compound & symmetry & system & theory & result \\
\hline
Mg2C5N8 & Pmn21 & (100) surface, from the bulk band edges & ML-hybrid DFT (HSE06) & ionization potential 7.16 eV \\
ScSn2Si2 & P4/nmm & pair of Sn_Si and Si_Sn antisite defects, charge: 0 & ML-DFT (r2SCAN) & swap energy ΔE_swap for two nearby atoms 0.24 eV \\